Estimates, from a fitted model

Columns: ML-estimated Debye temperature [K]; ML-estimated highest Γ-point phonon frequency [cm⁻¹]; ML-estimated enthalpy of formation from the elements [eV per atom]; ML-estimated bulk modulus [GPa]; ML-estimated Young's modulus [GPa]
LaAg0.368Cu0.032Te2: 200, 167, -1.39, 49.9, 64
Pd0.95W0.05: 280, 222, -0.01, 199, 150
BiSn0.05Si1.35Te0.5: 190, 464, -0.03, 36.2, 46.7
KB10: 1000, 1178, -0.11, 148, 305
Co6NiGe6: 430, 336, -0.23, 171, 225
Sr2DyMoO6 (P2_1/c, monoclinic): 440, 779, -3.04, 139, 165
Zr0.3Hf0.7B2: 750, 822, -1.10, 248, 536
KCr2Sb2: 190, 258, -0.24, 32.7, 39.9
LaCl: 230, 183, -1.88, 55, 62
Pd3CAu2 (P4_332, cubic): 200, 504, 0.04, 169, 100
chalcopyrite ZnSiSb2: 280, 354, -0.06, 59, 83
PC6: 730, 1571, 0.20, 95, 202
SrPdGe: 220, 235, -0.77, 67, 63
Be3Al2Si6Te18: 190, 606, -0.34, 27.9, 37.4
PAlGe: 460, 436, -0.49, 79, 125
In2Tl0.99Te0.01: 96, 102, -0.03, 38.1, 16.9
Mg13InNi2Sb4Os2: 290, 333, -0.34, 69, 89
Na2CoI4: 120, 217, -0.97, 12.5, 14.3
MnBr (F-43m, cubic): 170, 209, -0.83, 23.9, 29.4
TaGaTe5: 170, 234, -0.38, 27.2, 41.4
In0.58Pb0.42: 120, 124, -0.01, 36.9, 33.1
ErPd2Mg (Fm-3m, cubic): 220, 231, -0.83, 100, 79
TiPt0.6Au0.4: 260, 259, -0.73, 183, 153
Co1.22Mn1.78Ga: 400, 265, -0.24, 134, 192